Approximate values from a learned model (not first-principles results):

With ML-r²SCAN, we obtain for Ca4Ti3O10(001) (I4/mmm, #139) an ionization potential of 4.81 eV.
With ML-r²SCAN, we obtain for Ra3Er2O5Cl2(310) (I4/mmm, #139) (remark: 4f levels left out) an ionization potential of 3.98 eV.
Calculations on the (001) surface of PbCd2HfO6 (Pm) with ML-r²SCAN yield an ionization potential of 6.28 eV.
With ML-r2SCAN+rVV10, we obtain for BaWN3(30-1) (C2, #5) an ionization potential of 3.89 eV.
Calculations on Ca2GaNbN4(101) (I-4, #82) with ML-r²SCAN yield an ionization potential of 3.30 eV.
Calculations on CaZn(SO4)2(10-14) (P-3, #147) with ML-r²SCAN yield an ionization potential of 7.89 eV.
Calculations on Na2Mg3Sr3Zn2B6N12(0001) (R-3m, #166) with ML-r²SCAN yield an ionization potential of 2.82 eV.
Calculations on Si4SeS7(110) (Cccm, #66) with ML-r²SCAN yield an ionization potential of 6.28 eV.
Calculations on CsScS2Se6(2-1-12) (P312, #149) with ML-r²SCAN yield an ionization potential of 5.09 eV.
With ML-r²SCAN, we obtain for Ba2CuScO4(114) (P4/mmm, #123) an ionization potential of 3.42 eV.
Calculations on LaGeS3(013) (Pnc2, #30) with ML-r2SCAN+rVV10 yield an ionization potential of 5.30 eV.
Calculations on KRb6LiBr8(010) (Pca2_1, #29) with ML-r2SCAN+rVV10 yield an ionization potential of 5.69 eV.